Estimates for ideal, clean interfaces

## Pnma Cr3C (011) on a Fd-3m ZrW2 (110) substrate
estimated r2SCAN+rVV10 results
work of separation: 6.6 J/m²